Surrogate-model predictions

monoclinic HfO2, single Cu interstitial immediately neighbouring the Cu interstitial by ML-estimated HSE06 → charge-neutral pair binding energy 1.31 eV
Si (elemental silicon), substitutional S neighboring substitutional vanadium by ML-predicted HSE06 → binding energy (positive if they attract) (S_Si(0) + vanadium_Si(0) → S_Si–vanadium_Si(0)) 1.57 eV